| Formula | Space group | Case | Functional | Remark | Result |
|---|---|---|---|---|---|
| amorphous Zr-P (25 at.% P, balance Zr) | - | - | ML-DFT (r2SCAN) | a learned potential made the glass; the modulus is about 15% above a fully relaxed glass's | Young's modulus 116 GPa |
| (111)-oriented PdFr2Br6 surface | Fm-3m | - | ML-r2SCAN+rVV10 | - | ionization energy 6.3 eV |
| Pd2PIr3 | P-3m1 | - | ML-DFT (r2SCAN) | - | formation energy -0.1 eV per atom |
| Al2Ag2SeS3 | C2 | 300 K | ML-DFT (r2SCAN) | - | isotopically pure lattice thermal conductivity 0.8 W/(m K) |
| Cu3B2N6 | P6/mmm | - | ML-DFT (r2SCAN) | - | formation energy 0.0 eV per atom |
| SiO2/HfO2 (amorphous, oxide dipole layer with Ba/Ta = 50/50) | - | - | ML-DFT (r2SCAN) | a learned potential made the glass; this method failed a lab check; the HfO2 is largely crystalline | threshold shift -0.78 V |
| LiNaSeS4 | P-1 | - | ML-DFT (r2SCAN) | - | hole mass 1.6 m_e |
| (001)-oriented ScAsS4 surface | P-42c | - | ML-r2SCAN+rVV10 | - | ionization energy 6.7 eV |
| Zn4Ti16CaSrO38 | P1 | - | ML-DFT (r2SCAN) | - | hole mass 10 m_e |
| MgCoNi | Imma | (110) surface | ML-DFT (r2SCAN) | - | work function 3.9 eV |
| LiGeBO4 | I-4 | carbon replacing boron | ML-r2SCAN with HSE06 band edges | further charges may be stable | transition level above valence band (0/-1) 5.3 eV |
| Pt12Rh3Ni | P4/mmm | - | ML-DFT (r2SCAN) | - | bulk modulus 260 GPa |
| (101)-oriented TiPt5P surface | P4/mmm | - | ML-DFT (r2SCAN) | - | work function 4.9 eV |
| Sn2La2O7 pyrochlore | - | - | ML-DFT (r2SCAN) | - | hole mass 2.1 m_e |
| amorphous Al0.58Ba0.42O1.29 | - | - | ML-r2SCAN with HSE06's shift | a learned potential made the glass; this method failed a lab check | predicted Tauc gap 5.1 eV |
| Immm LiC(101) on R-3m CuRhO2(10-14), fit 2 | - | - | ML-r2SCAN+rVV10 with HSE06 band edges | - | valence offset (film less substrate) -1.9 eV |